| Formula | Functional | Remark | Work of interfacial separation [J/m2] |
|---|---|---|---|
| TiN(100) with a Ta₂B(001) overlayer, coincidence cell 2 | ML-r²SCAN+rVV10 | this method failed a lab check | 3.28 |